Machine-learning estimates for possibly hypothetical materials

Ag2BaSiO3S [Cm, #8] was studied in ML-r2SCAN and r2SCAN+rVV10, where its ε_s equals 11.6.